Machine-learning estimates, not calculations

baddeleyite-type HfO₂, pair made of a F interstitial defect and a vanadium interstitial defect | ML-HSE | binding energy (positive if they attract) (F_i(-1) + vanadium_i(+3) → F_i–vanadium_i(+2)): 1.1 eV
4H-SiC, first-neighbour pair formed by S at a site normally held by C and F substituting for C | ML-estimated HSE06 | pair binding energy (F_C(+1) + S_C(+2) → F_C–S_C(+3)): 0.16 eV
α-quartz SiO2 in P3221, Mg-on-Si substitution directly beside Cd occupying one Si site | estimated HSE06 | binding energy (positive if they attract) (between neutral defects): 3.23 eV
α-Al2O3, Sn on the Al sublattice and the C_O substitutional defect side by side | estimated HSE06 | binding energy (positive if they attract) (C_O(+4) + Sn_Al(+1) → C_O–Sn_Al(+5)): -1.22 eV
monoclinic ZrO2, one P atom in place of a host O atom and the O vacancy side by side | ML-HSE06 (remark: shallow levels aren't counted) | ε(+1/0) referenced to the valence band edge: 4.27 eV